crystal & symmetry & functional & result \\
\hline
Zr$_{2}$CoAl$_{3}$ & R$\bar{3}$m, rhombohedral & ML-DFT (r2SCAN) & shear wave velocity 4.22 km s⁻¹ \\
Ba$_{2}$RuAuZn$_{6}$ & Immm, orthorhombic & ML-DFT (r2SCAN) & average volume per atom 23.7 Å³/atom \\